| formula | space group | functional | imaginary dielectric function ε<sub>2</sub> (interband only) at 0.5 eV |
|---|---|---|---|
| Mn<sub>5</sub>Zn<sub>2</sub>P | I4/mmm, tetragonal | ML-r2SCAN | 51 |